monoclinic As(HF)(BF₄)₂F (C2) by ML-r2SCAN meta-GGA -> static dielectric constant 4.17
tetragonal Pb₄ThTi₃O₁₂ (I4mm) by ML-r²SCANh -> static dielectric constant 74
tetragonal Ga₂TeSe₂ (I4₁md) by ML-r²SCAN and r²SCAN+rVV10 -> static dielectric constant 8.9
orthorhombic Y₂TeS₂ (Immm) by ML-r²SCAN and r²SCAN+rVV10 -> static dielectric constant 13.4
tetragonal Sr₄Al₃InO₁₀ (P4̄m2) by ML-r²SCANh -> static dielectric constant 13.2
orthorhombic C₁₃H₁₄Cl₂CoO₂ (Imm2) by ML-r²SCAN+rVV10 and HSE06 -> static dielectric constant 3.62
trigonal BaPdWO₆ (P312) by ML-r2SCAN meta-GGA -> static dielectric constant 16.0
tetragonal MgV₂O₄ (I4₁/amd) by ML-r²SCANh -> static dielectric constant 10.4
BiP2S4 (P1) by ML-r²SCAN and r²SCAN+rVV10 -> static dielectric constant 23.5
hexagonal BiSb₇O₁₂ (P6̄2m) by ML-r²SCAN+U and HSE06 -> static dielectric constant 22.8
tetragonal ZnBe₄(CN₂)₅ (P4₂/mmc) by ML-r²SCANh -> static dielectric constant 5.65
KFeO(CO3) (Pnma) by ML-r2SCAN meta-GGA -> static dielectric constant 10.5
tetragonal SrLaAl₃O₇ (I4/m) by ML-r2SCAN meta-GGA -> static dielectric constant 13.6
hexagonal Ba₂CeAg₅S₆ (P6₃mc) by ML-r²SCAN and r²SCAN+rVV10 -> static dielectric constant 14.1
monoclinic SrY₂IrO₆ (P2₁/c) by ML-HSE06 hybrid DFT -> static dielectric constant 16.7
monoclinic AgAlTeSe (Cc) by ML-r²SCAN and r²SCAN+rVV10 -> static dielectric constant 9.0
triclinic BaSrTi₂Te₂O₁₂ (P1̄) by ML-HSE06 hybrid DFT -> static dielectric constant 16.3
rhombohedral MgPNS₂ (R3̄) by ML-r2SCAN meta-GGA -> static dielectric constant 7.0
orthorhombic KLaNb₄O₁₂ (Amm2) by ML-r²SCAN and HSE06 -> static dielectric constant 85
SrBa2WO6 (R3) by ML-HSE06 hybrid DFT -> static dielectric constant 23.4
monoclinic LiCuO₂ (C2/c) by ML-r²SCAN+U and HSE06 -> static dielectric constant 12.3
BaZrO2Te (P4mm) by ML-r²SCAN+U and HSE06 -> static dielectric constant 18.8
tetragonal Ca₇PbMo₈O₃₂ (I4̄) by ML-r2SCAN meta-GGA -> static dielectric constant 14.9
orthorhombic AlTiSiO₅ (Pnma) by ML-r²SCAN+U and PBEsol+U -> static dielectric constant 8.5
rhombohedral indium thiobromide (R3m) by ML-HSE06+D3 -> static dielectric constant 9.8
trigonal Na₂LiTl₃O₆ (P321) by ML-r²SCANh -> static dielectric constant 18.6
rhombohedral CsUO₂(AsO₃)₃ (R3̄c) by ML-r2SCAN meta-GGA -> static dielectric constant 6.50
K2MnF4 (I4/mmm) by ML-r²SCAN+U and HSE06 -> static dielectric constant 9.9
tetragonal ScTa₂O₆ (P4₂/mnm) by ML-PBEsol+U -> static dielectric constant 33.6
Li3Tc2O8F (Pnma) by ML-r²SCAN+rVV10 and HSE06 -> static dielectric constant 6.8
Mg(SO2)2(AsF6)2 (I-42m) by ML-r²SCAN+U and HSE06 -> static dielectric constant 4.26
tetragonal La₂Ag₂O₂SeS (P4mm) by ML-r2SCAN meta-GGA -> static dielectric constant 24.0